| Crystal | Space group | Case | Theory | Remark | Result |
|---|---|---|---|---|---|
| TiCoRbS<sub>3</sub> | P2<sub>1</sub>/m | substitutional aluminum impurity at the cobalt site (Al<sub>Co</sub>), in the growth regime where the defect forms most readily | ML-r2SCAN with HSE06 band edges | further charges may be stable | formation energy with the Fermi level at midgap 0.8 eV |
| Li<sub>2</sub>S | Fm-3m | substitutional fluorine impurity at the sulfur site (F<sub>S</sub>), in the growth regime where the defect forms most readily | ML-r2SCAN+rVV10 with HSE06 band edges | further charges may be stable | formation energy with the Fermi level at midgap 0.5 eV |
| CaGeP2 | I-42d | Ca vacancy, in the growth that favours it most | ML-r2SCAN+rVV10 with HSE06 band edges | further charges may be stable | formation energy with the Fermi level at midgap 0.7 eV |
| SnZnLi<sub>2</sub>S<sub>4</sub> | I-4 | substitutional aluminum impurity at the zinc site (Al<sub>Zn</sub>), in the growth regime where the defect forms most readily | ML-r2SCAN+rVV10 with HSE06 band edges | further charges may be stable | formation energy with the Fermi level at midgap 0.0 eV |
| Cu<sub>2</sub>Sr<sub>2</sub>O<sub>3</sub> | Fdd2 | strontium antisite on the copper site (Sr<sub>Cu</sub>), in the growth regime where the defect forms most readily | ML-r2SCAN with HSE06 band edges | further charges may be stable | formation energy with the Fermi level at midgap 2.2 eV |
| MgSiP<sub>2</sub> | Pna2<sub>1</sub> | substitutional manganese impurity at the magnesium site (Mn<sub>Mg</sub>), in the growth regime where the defect forms most readily | ML-r2SCAN with HSE06 band edges | further charges may be stable | formation energy with the Fermi level at midgap 0.1 eV |
| Al<sub>2</sub>CaBa<sub>2</sub>P<sub>4</sub> | C2/m | substitutional lanthanum impurity at the calcium site (La<sub>Ca</sub>), in the growth regime where the defect forms most readily | ML-r2SCAN+rVV10 with HSE06 band edges | further charges may be stable | formation energy with the Fermi level at midgap -0.2 eV |
| CdIn4Sb4Se | R3m | interstitial H | an ML model of the study of a defect (r2SCAN+rVV10, against HSE06's band edges) | further charges may be stable | defect formation energy at mid-gap under the most favorable growth conditions 1.5 eV |
| TiO<sub>2</sub> | C2/m | substitutional sulfur impurity at the oxygen site (S<sub>O</sub>), in the growth regime where the defect forms most readily | ML-r2SCAN with HSE06 band edges | further charges may be stable | formation energy with the Fermi level at midgap 0.7 eV |
| GaAc<sub>3</sub>F<sub>12</sub> | P4/nmm | fluorine interstitial (F<sub>i</sub>), in the growth regime where the defect forms most readily | ML-r2SCAN with HSE06 band edges | further charges may be stable | formation energy with the Fermi level at midgap -0.7 eV |
| MgCd<sub>2</sub>Te<sub>3</sub> | P1 | substitutional antimony impurity at the tellurium site (Sb<sub>Te</sub>), in the growth regime where the defect forms most readily | ML-r2SCAN+rVV10 with HSE06 band edges | further charges may be stable | formation energy with the Fermi level at midgap 0.7 eV |
| AlN | R3m | substitutional palladium impurity at the aluminum site (Pd<sub>Al</sub>) | an ML model of the study of a defect (r2SCAN, against HSE06's band edges) | further charges may be stable | defect formation energy at mid-gap under the most favorable growth conditions 5.8 eV |
| SnTe | Cmcm | lead interstitial (Pb<sub>i</sub>) | an ML model of the study of a defect (r2SCAN+rVV10, against HSE06's band edges) | further charges may be stable | defect formation energy at mid-gap under the most favorable growth conditions 1.9 eV |
| Ag<sub>3</sub>CrScNa<sub>3</sub>O<sub>9</sub> | P6<sub>3</sub>22 | substitutional lithium impurity at the scandium site (Li<sub>Sc</sub>), in the growth regime where the defect forms most readily | ML-r2SCAN with HSE06 band edges | further charges may be stable | formation energy with the Fermi level at midgap 1.5 eV |
| ZnCu<sub>2</sub>SiTe<sub>3</sub>S | Cm | substitutional lithium impurity at the zinc site (Li<sub>Zn</sub>) | an ML model of the study of a defect (r2SCAN, against HSE06's band edges) | further charges may be stable | defect formation energy at mid-gap under the most favorable growth conditions -0.2 eV |
| Ba2TiS4 | P21/m | Mg on Ti's site, in the growth that favours it most | ML-r2SCAN+rVV10 with HSE06 band edges | further charges may be stable | formation energy with the Fermi level at midgap 1.0 eV |
| Ag2CdSiSe2S2 | C2 | Sr on Ag's site, in the growth that favours it most | ML-r2SCAN with HSE06 band edges | further charges may be stable | formation energy with the Fermi level at midgap 1.3 eV |
| Ba3(BO3)As | P63/mmc | N on O's site, in the growth that favours it most | ML-r2SCAN with HSE06 band edges | further charges may be stable | formation energy with the Fermi level at midgap 0.8 eV |
| ScAgP<sub>2</sub>S<sub>6</sub> | P-31c | substitutional tellurium impurity at the sulfur site (Te<sub>S</sub>), in the growth regime where the defect forms most readily | ML-r2SCAN+rVV10 with HSE06 band edges | further charges may be stable | formation energy with the Fermi level at midgap 0.5 eV |
| Zn<sub>3</sub>CaS<sub>4</sub> | Cmc2<sub>1</sub> | substitutional carbon impurity at the sulfur site (C<sub>S</sub>), in the growth regime where the defect forms most readily | ML-r2SCAN+rVV10 with HSE06 band edges | further charges may be stable | formation energy with the Fermi level at midgap 3.6 eV |
| Ca<sub>2</sub>Zr<sub>3</sub>Se<sub>8</sub> | C2/m | selenium interstitial (Se<sub>i</sub>), in the growth regime where the defect forms most readily | ML-r2SCAN+rVV10 with HSE06 band edges | further charges may be stable | formation energy with the Fermi level at midgap 1.0 eV |
| Al<sub>2</sub>CaO<sub>4</sub>-II | - | substitutional lanthanum impurity at the calcium site (La<sub>Ca</sub>), in the growth regime where the defect forms most readily | ML-r2SCAN with HSE06 band edges | further charges may be stable | formation energy with the Fermi level at midgap -1.2 eV |
| CaC<sub>2</sub> | I4/mmm | substitutional boron impurity at the carbon site (B<sub>C</sub>), in the growth regime where the defect forms most readily | ML-r2SCAN with HSE06 band edges | further charges may be stable | formation energy with the Fermi level at midgap -0.3 eV |
| AgGaTeSe | I212121 | interstitial S | an ML model of the study of a defect (r2SCAN+rVV10, against HSE06's band edges) | further charges may be stable | defect formation energy at mid-gap under the most favorable growth conditions 1.6 eV |